Values estimated by a neural network for known or invented materials (not calculations):

Al$_4$In$_5$Rh (No. 123) by ML-DFT-r2SCAN => universal anisotropy index (5G_V/G$_R$ + K$_V$/K$_R$ − 6) 1.7
dipotassium diselenide (K$_2$Se$_2$) (No. 189) by ML-r2SCAN+rVV10 => predicted minimum direct energy gap 1.4 eV